Machine-learning estimates, not calculations

| compound | symmetry | case | functional | remark | result |
|---|---|---|---|---|---|
| monoclinic ZrO2 | - | In_Zr-Li_Zr complex | ML-HSE06 | shallow levels aren't counted | charge transition level (0/-1) below the conduction band minimum 4.17 eV |
| α-Al2O3 | - | complex of a C_i interstitial and interstitial H | estimated HSE06 | shallow levels aren't counted | CBM-referenced depth of ε(+2/+1) 5.38 eV |
| B3 AlAs | - | nearest-neighbor pair of Hf on the Al site and Ga substituting for Al | surrogate HSE06 | shallow levels aren't counted | E_C − ε(+1/0) 0.13 eV |
| beta-Si3N4 | P63/m | Cd replacing a Si atom next to the Si vacancy | estimated HSE06 | shallow levels aren't counted | E_C − ε(+1/0) 5.54 eV |
| zinc-blende GaP | F-43m | nearest-neighbor pair of a Ga_i interstitial and substitutional Ta on the Ga sublattice | surrogate HSE06 | shallow levels aren't counted | +3/+2 thermodynamic level below the CBM 1.58 eV |
| zinc-blende GaAs | - | nearest-neighbor pair of Ba substituting for Ga and Ag on the Ga site | surrogate HSE06 | shallow levels aren't counted | transition level below conduction band (0/-1) 1.01 eV |
| silicon | - | N on the Si sublattice adjacent to the Mn_i defect | ML-HSE06 | shallow levels aren't counted | +1/0 transition level relative to the CBM (downward) 0.6 eV |
| monoclinic Ga2O3 | - | K_Ga-Si_Ga complex | ML-estimated HSE06 | shallow levels aren't counted | +2/+1 thermodynamic level below the CBM 3.76 eV |
| monoclinic HfO2 | - | first-neighbour pair formed by one N atom in an interstitial position and a single Hf vacancy | ML-predicted HSE06 | shallow levels aren't counted | charge transition level (-3/-5) below the conduction band minimum 1.44 eV |
| bixbyite Sc2O3 | - | single Ni interstitial next to interstitial Sc | ML-estimated HSE06 | shallow levels aren't counted | distance of the +4/+3 level below the conduction band 3.31 eV |
| zinc-blende SiGe | - | Be_Si-C_i pair, an ordered alloy | estimated HSE06 | shallow levels aren't counted | E_C − ε(-1/-2) 0.23 eV |
| wurtzite ZnO | P63mc | Na at a Zn site paired with a Se_O substitution | estimated HSE06 | shallow levels aren't counted | depth of the 0/-1 level below the CBM 1.34 eV |
| bixbyite In2O3 | - | Mg on the In site paired with a P atom occupying an O site | ML-HSE06 | shallow levels aren't counted | CBM-referenced depth of ε(+2/0) 0.28 eV |
| rhombohedral LaAlO3 | - | P on the La sublattice immediately neighbouring one Mn atom in an interstitial position | ML-predicted HSE06 | shallow levels aren't counted | CBM-referenced depth of ε(+3/+1) 2.56 eV |
| wurtzite AlN | - | N_Al-Te_N pair | ML-predicted HSE06 | shallow levels aren't counted | CBM-referenced depth of ε(+4/+3) 5.51 eV |
| bixbyite Y2O3 | - | In on Y's site next to Li on Y's site | surrogate HSE06 | shallow levels aren't counted | depth of the -1/-2 level below the CBM 4.27 eV |